Estimates, from a fitted model

Columns: ML-estimated Poisson coefficient; ML-estimated melting point [K]; ML-estimated formation enthalpy [eV/atom]; ML-estimated thermal conductivity [W/(m K)]; ML-estimated Young's modulus [GPa]
Mo₀.₂₅W₀.₇₅C₁.₀₀₇ is 0.19, 3196, -0.22, 95, 635
AgBrF₃N (P2₁/m) is 0.35, 346, -0.75, 0.491, 14
HfZn2H2O5 is 0.34, 1319, -2.15, 3.13, 100
Be₃CdHgTe₅ is 0.29, 1194, -0.36, 1.60, 63
TbGd2B2O8 is 0.31, 1912, -3.47, 3.60, 170
TiV₂ is 0.38, 1729, -0.04, 16.1, 80
Sr0.85Ca0.15O is 0.23, 2480, -3.11, 4.47, 150
Ba₀.₄₈Hg₀.₅₂S is 0.30, 1234, -1.33, 0.62, 49